Estimates, from a fitted model

Columns: ML-estimated elastic constant C11 [GPa]; ML-estimated highest zone-centre phonon frequency [wavenumbers]; ML-estimated Hill shear modulus [gigapascals]
Pr2FeAl4Ge2, 147 349 45.9
CsSrH3, 44.5 920 13.6
ZrAu2, 188 175 45.9
Be6Tl3GaF18, 66 877 19.5
GaS0.2Se0.8, 106 341 19.4
ZrO0.376C0.564, 399 595 127
K3Sr2H2F9, 60 1097 16.2